Task: estimate the ML-r2SCAN result for La2In2Ga (space group C2/m).
Answer: 400–700 nm absorption cross section per volume of a sphere in water in the small-particle limit 16 μm²/μm³

Q: What does ML-r2SCAN give for SrRhAl5 (space group P4/mmm)?
A: The 400–700 nm absorption cross section per volume of a sphere in water in the small-particle limit is 16 μm²/μm³.

Task: estimate the ML-r2SCAN result for CaCoRhW2 (space group I-4m2).
Answer: 400–700 nm absorption cross section per volume of a sphere in water in the small-particle limit 11 μm²/μm³

Task: estimate the ML-r2SCAN result for Y2Ni7Co3 (space group R-3m).
Answer: 400–700 nm absorption cross section per volume of a sphere in water in the small-particle limit 15 μm²/μm³

Q: What does ML-r2SCAN give for Cr5ZnSb (space group P4/mmm)?
A: The 400–700 nm absorption cross section per volume of a sphere in water in the small-particle limit is 11 μm²/μm³.

Task: estimate the ML-r2SCAN result for Sc4Si7 (space group Fmm2).
Answer: 400–700 nm absorption cross section per volume of a sphere in water in the small-particle limit 12 μm²/μm³

Q: What does ML-r2SCAN give for Er4Co13C4 (space group P-3m1)?
A: The 400–700 nm absorption cross section per volume of a sphere in water in the small-particle limit is 14 μm²/μm³.

Task: estimate the ML-r2SCAN result for CaPt2Sn (space group Fm-3m).
Answer: 400–700 nm absorption cross section per volume of a sphere in water in the small-particle limit 30 μm²/μm³

Task: estimate the ML-r2SCAN result for TiNb2NiIr (space group R3m).
Answer: 400–700 nm absorption cross section per volume of a sphere in water in the small-particle limit 10 μm²/μm³

Task: estimate the ML-r2SCAN result for YLa3Mg4 (space group Pmmm).
Answer: 400–700 nm absorption cross section per volume of a sphere in water in the small-particle limit 21 μm²/μm³

Q: What does ML-r2SCAN give for Nb2MoRu (space group Fm-3m)?
A: The 400–700 nm absorption cross section per volume of a sphere in water in the small-particle limit is 7.5 μm²/μm³.

Q: What does ML-r2SCAN give for HfRu5Ge (space group P4/mmm)?
A: The 400–700 nm absorption cross section per volume of a sphere in water in the small-particle limit is 12 μm²/μm³.

Task: estimate the ML-r2SCAN result for TaFeCo2 (space group P4/mmm).
Answer: 400–700 nm absorption cross section per volume of a sphere in water in the small-particle limit 7.3 μm²/μm³

Q: What does ML-r2SCAN give for ordered Hf0.5Zr1.5Bi (space group Cmmm)?
A: The 400–700 nm absorption cross section per volume of a sphere in water in the small-particle limit is 14 μm²/μm³.

Q: What does ML-r2SCAN give for Bi2CuGa3 (space group Cm)?
A: The 400–700 nm absorption cross section per volume of a sphere in water in the small-particle limit is 8.7 μm²/μm³.

Q: What does ML-r2SCAN give for RuAg3Au4 (space group Immm)?
A: The 400–700 nm absorption cross section per volume of a sphere in water in the small-particle limit is 17 μm²/μm³.